Machine-learning estimates, not calculations

c-Si, Pt on Si's site next to interstitial Ni
functional: ML-estimated HSE06
remark: shallow levels aren't counted
location of ε(0/-1) above the valence band edge: 0.82 eV

wurtzite AlN, nearest-neighbor pair of an extra, interstitial N atom and substitutional Ta on the Al sublattice
functional: ML-predicted HSE06
remark: shallow levels aren't counted
-1/-2 ionization level above the VBM: 5.21 eV

hafnon, HfSiO4, Mn at an interstitial site adjacent to the Hf monovacancy
functional: surrogate HSE06
remark: shallow levels aren't counted
thermodynamic +3/+2 level above the valence band: 0.91 eV

monoclinic ZrO2 (P21/c), O interstitial adjacent to the Re_Zr substitutional defect
functional: ML-HSE06
remark: shallow levels aren't counted
thermodynamic -3/-4 level above the valence band: 5.18 eV

monoclinic HfO2, Y_Hf substitutional defect and the Te-on-O substitution side by side
functional: ML-predicted HSE06
remark: shallow levels aren't counted
+5/+3 level, VBM-referenced: 1.12 eV

α-quartz SiO2 (P3221), As_O-K_i complex
functional: ML-HSE06
remark: shallow levels aren't counted
ε(+1/0) above the valence band maximum: 2.85 eV

wurtzite BeO, single C atom replacing Be and the As_O substitutional defect side by side
functional: ML-HSE06
remark: shallow levels aren't counted
+4/+3 thermodynamic level (from VBM): 0.41 eV

InGaZnO4 (P2/m), Ge_In-W_Zn pair, an ordered alloy
functional: ML-HSE06
remark: shallow levels aren't counted
energy of the +5/+4 transition above the valence band top: 1.37 eV

orthorhombic Si2N2O, Hf_Si substitution paired with Sn at a Si site
functional: surrogate HSE06
remark: shallow levels aren't counted
ε(+1/0) − E_V: 0.06 eV

alpha-quartz GeO2 (P3121), Ti on Ge's site next to interstitial vanadium (V, which isn't a vacancy)
functional: surrogate HSE06 hybrid DFT
remark: shallow levels aren't counted
transition level above valence band (+1/0): 4.57 eV

rhombohedral LaAlO3 (R-3c), Li on Al's site next to Mg on La's site
functional: ML-predicted HSE06
remark: shallow levels aren't counted
transition level above valence band (-1/-2): 1.22 eV

beta-Ga2O3 (C2/m), S_O-O_i complex
functional: ML-estimated HSE06
remark: shallow levels aren't counted
+2/0 thermodynamic level (from VBM): 2.34 eV

anatase TiO2 (I41/amd), Cu_i-H_i pair
functional: ML-estimated HSE06
remark: shallow levels aren't counted
+4/+3 ionization level above the VBM: 0.51 eV

C (Fd-3m), substitutional gold on the carbon sublattice next to an O_i interstitial
functional: surrogate HSE06
remark: shallow levels aren't counted
ε(-2/-3) − E_V: 5 eV

4H-SiC (P63mc), Sn occupying one Si site directly beside O at an interstitial site
functional: estimated HSE06
remark: shallow levels aren't counted
0/-2 thermodynamic level (from VBM): 2.38 eV

tetragonal SrTiO3, complex of a single P atom replacing O and the Na_i defect at nearest-neighbour separation
functional: ML-predicted HSE06
remark: shallow levels aren't counted
transition level above valence band (+4/+2): 1.88 eV

germanium, 1NN complex of the Mn interstitial with a single N atom replacing Ge
functional: ML-HSE06
remark: shallow levels aren't counted
ε(+1/0) above the valence band maximum: 0.27 eV

hexagonal La2O3, C-on-La substitution with an interstitial N atom as its nearest neighbour
functional: ML-estimated HSE06
remark: shallow levels aren't counted
location of ε(-4/-6) above the valence band edge: 4.75 eV

bixbyite In2O3, nearest-neighbor pair of a Mg atom occupying an In site and an Ag atom occupying an In site
functional: ML-HSE06
remark: shallow levels aren't counted
thermodynamic -1/-2 level above the valence band: 1.82 eV

2H-WSe2 (P63/mmc), lanthanum atom occupying a tungsten site paired with titanium substituting for tungsten
functional: ML-predicted HSE06
remark: shallow levels aren't counted
E(-2/-3) − E_VBM: 1.33 eV

wurtzite GaN, In on the Ga site next to a Na atom occupying a Ga site
functional: ML-predicted HSE06
remark: shallow levels aren't counted
-1/-2 thermodynamic level (from VBM): 1.14 eV

zinc-blende GaP (F-43m), Hf on Ga's site next to interstitial vanadium (V, which isn't a vacancy)
functional: surrogate HSE06
remark: shallow levels aren't counted
transition level above valence band (+1/0): 2.06 eV

rock-salt MgO, Ba-on-Mg substitution next to the Hf-on-Mg substitution
functional: ML-predicted HSE06
remark: shallow levels aren't counted
transition level above valence band (+2/+1): 5.23 eV

θ-Al2O3, first-neighbour pair formed by substitutional N on the O site and substitutional Si on the O site
functional: ML-HSE06
remark: shallow levels aren't counted
ε(-2/-3) above the valence band maximum: 5.48 eV

Hf0.5Zr0.5O2 in hafnia's polar orthorhombic form, with Hf and Zr in alternate (001) planes, complex of substitutional Zn on the Zr site and the Ti-on-Hf substitution at nearest-neighbour separation
functional: estimated HSE06
remark: shallow levels aren't counted
thermodynamic -1/-2 level above the valence band: 1.24 eV

zinc-blende BAs, Ge_B-Li_B pair
functional: ML-predicted HSE06
remark: shallow levels aren't counted
transition level above valence band (+1/0): 0.21 eV

bulk 2H-MoS2, Al on Mo's site next to Nb on Mo's site
functional: estimated HSE06
remark: shallow levels aren't counted
(-2/-3) level measured from the valence band maximum: 0.94 eV

cuprite Cu2O, one C atom in place of a host O atom directly beside a vacancy left by a missing Cu atom
functional: ML-HSE06
remark: shallow levels aren't counted
ε(-1/-2) referenced to the valence band edge: 1.82 eV

tetragonal rutile SnO2, carbon replacing a tin atom next to zinc in place of one tin atom
functional: surrogate HSE06
remark: shallow levels aren't counted
thermodynamic charge transition level (0/-1) from the valence band: 1.23 eV